Output of a DFT surrogate for possibly hypothetical materials:

ML-DFT-HSE06 run on BP (Pa-3), point defect P_B (remark: further charges may be stable) finished: transition level above valence band (+1/0) = 1.08 eV